Predictions of a model fitted to DFT

Ac2GeS (space group I41/amd), (001) surface
functional: ML-r2SCAN meta-GGA
surface energy σ: 0.60 J m⁻²